According to ML-DFT-r2SCAN, SrGe2Cu (P4mm) has a permittivity at 633 nm (ε2) of 13.1.
At the ML-r²SCAN+rVV10 level, CdBe2Se3 (Cc) shows a highest phonon frequency of 553 cm-1.
According to ML-r²SCAN and HSE06, Re2NbNpP6O24 (P1, No. 1) has a largest clamped film e31f of 0.302 C/m².
At the ML-r²SCAN+rVV10 level, C4Cl9N3O6 (P1, No. 1) shows a distance to the next conduction band of 0.02 eV.
According to ML-r²SCAN+rVV10, lead gold sulfide (PbAuS2) (Pnma, No. 62) has a Poisson ratio of 0.341.
At the ML-r²SCAN+rVV10 level, AgCu3AlMnAs2Se8 (P-43m, No. 215) shows a vibrational free energy (200 K) of -2.4 meV/atom.
At the ML-r²SCAN+U level, CdCr(PO4)2 (C2/m) (at 300 K) shows a heat capacity weighted anharmonic linewidth percent of frequency of 2.26.
According to ML-DFT-r2SCAN, Fe8Sb9Te3Au4 (P4mm, No. 99) has a spin polarisation at Fermi level of -7 %.